Estimated by a model fitted to DFT

We ran ML-predicted r2SCAN+rVV10 on Rh2P(110) deposited on Ta2B(001) and found that its work of separation (WoS) is 4.49 J m⁻².
When Ta(110) deposited on rhombohedral LaAlO3(10-14) is calculated with ML-predicted r2SCAN+rVV10 (remark: this method failed a lab check: work of separation), the work of separation (WoS) is 1.85 J m⁻².
When MgAg(100) deposited on HoHg(110) is calculated with ML-predicted r2SCAN+rVV10, the work of separation (WoS) is 1.93 J m⁻².
When MoN(10-10) deposited on UO3(110) is calculated with ML-predicted r2SCAN+rVV10 (remark: this method failed a lab check: work of separation), the work of separation (WoS) is 1.66 J m⁻².
We ran ML-predicted r2SCAN+rVV10 on Hf5Ge3(10-10) deposited on NiSi2(110) and found that its work of separation (WoS) is 3.73 J m⁻².
When Pa-3 CoS2(100) on I4/mmm Pt2Si(112) is calculated with ML-predicted r2SCAN+rVV10, the work of separation (WoS) is 1.4 J m⁻².
We ran ML-predicted r2SCAN+rVV10 on ThO2(111) deposited on AgLaOS(001) and found that its work of separation (WoS) is 0.76 J m⁻².
When Fm-3m Pt(110) on Pm-3m YAg(110) is calculated with ML-predicted r2SCAN+rVV10, the work of separation (WoS) is 4.58 J m⁻².
When Fm-3m TiN(100) on Pm-3m TiRe(110) is calculated with ML-predicted r2SCAN+rVV10, the work of separation (WoS) is 3.02 J m⁻².
When Mo5Ge3(101) deposited on PrHg(111) is calculated with ML-predicted r2SCAN+rVV10, the work of separation (WoS) is 2.69 J m⁻².
When I4/mmm Mn2Au(001) on Fm-3m NaCl(100) is calculated with ML-predicted r2SCAN+rVV10 (remark: this method failed a lab check: work of separation), the work of separation (WoS) is 0.42 J m⁻².
We ran ML-predicted r2SCAN+rVV10 on TlCl(100) deposited on Cu2ZnGeTe4(001) and found that its work of separation (WoS) is 0.29 J m⁻².
We ran ML-predicted r2SCAN+rVV10 on TiH2(101) deposited on CuAu3(111) and found that its work of separation (WoS) is 2.08 J m⁻².
We ran ML-predicted r2SCAN+rVV10 on Fm-3m Au(100) on I4/mcm Pt3Ge(101) and found that its work of separation (WoS) is 2.64 J m⁻².
We ran ML-predicted r2SCAN+rVV10 on P4/mmm TaRu(110) on Pmc21 InGaN2(010) [wurtzite (10-10)] (remark: this method failed a lab check: work of separation) and found that its work of separation (WoS) is 3.47 J m⁻².
When SnO(001) deposited on BiCuS2(001) is calculated with ML-predicted r2SCAN+rVV10, the work of separation (WoS) is 0.31 J m⁻².
When P63/mmc GaS(0001) on Fm-3m Li2Te(111) is calculated with ML-predicted r2SCAN+rVV10, the work of separation (WoS) is 0.24 J m⁻².
When Ti(10-11) deposited on Ba2HfS4(110) is calculated with ML-predicted r2SCAN+rVV10 (remark: this method failed a lab check: work of separation), the work of separation (WoS) is 2.12 J m⁻².
We ran ML-predicted r2SCAN+rVV10 on Zr2Ni(101) deposited on ZrGe2(021) and found that its work of separation (WoS) is 3.38 J m⁻².
When P63/mmc Sr(10-10) on Pm-3m TmTl(100) is calculated with ML-predicted r2SCAN+rVV10, the work of separation (WoS) is 1.74 J m⁻².
We ran ML-predicted r2SCAN+rVV10 on Pbcn Mo2C(101) on Im-3m Fe(111) and found that its work of separation (WoS) is 4.56 J m⁻².
When MgH2(100) deposited on RbDyO2(10-14) is calculated with ML-predicted r2SCAN+rVV10, the work of separation (WoS) is 0.57 J m⁻².
When Ti3AlN(110) deposited on ZrTe3(001) is calculated with ML-predicted r2SCAN+rVV10, the work of separation (WoS) is 3.33 J m⁻².
When P-3m1 Ta2C(0001) on Fm-3m Co(100) is calculated with ML-predicted r2SCAN+rVV10, the work of separation (WoS) is 5.28 J m⁻².
We ran ML-predicted r2SCAN+rVV10 on NbTe4(100) deposited on MnSb(10-10) and found that its work of separation (WoS) is 0.67 J m⁻².
When HfGeO4(001) deposited on Ca3BiN(100) is calculated with ML-predicted r2SCAN+rVV10, the work of separation (WoS) is 1.99 J m⁻².
When Pb(001) on Zr-ended CaZrO3(010) (orthorhombic perovskite structure) is calculated with ML-predicted r2SCAN+rVV10 (remark: this method failed a lab check: a work of adhesion's change between two substrates), the interfacial cleavage energy is 0.54 J m⁻².
We ran ML-predicted r2SCAN+rVV10 on ZrAl3(001) deposited on Cu2ZnSnSe4(001) (remark: this method failed a lab check: work of separation) and found that its work of separation (WoS) is 1.87 J m⁻².
When LaH2(111) deposited on Mg3Sb2(10-11) is calculated with ML-predicted r2SCAN+rVV10 (remark: this method failed a lab check: work of separation), the work of separation (WoS) is 1.12 J m⁻².
We ran ML-predicted r2SCAN+rVV10 on Fd-3m LaRu2(111) on Im-3m V(110) and found that its work of separation (WoS) is 3.41 J m⁻².
When P-6m2 WN(10-10) on Pm-3m RuAl(100) is calculated with ML-predicted r2SCAN+rVV10, the work of separation (WoS) is 4.92 J m⁻².
When F-43m AlSb(110) on R-3m KLaO2(10-14) is calculated with ML-predicted r2SCAN+rVV10, the work of separation (WoS) is 0.77 J m⁻².